Calculated results with some random noise added

We ran approximate HSE06 on H in an interstitial position next to a Hf vacancy defect (H_i–Vac_Hf) in monoclinic hafnium dioxide [P2_1/c, No. 14] (remark: the host may rearrange around v_Hf–H_i(-5); v_Hf–H_i(-5) may not be converged; v_Hf(-4) may not be converged) and found that its E_bind (energy cost of separating the pair) for (Vac_Hf–H_i)[5-] from Vac_Hf[4-] + H_i[-] is -0.21 eV.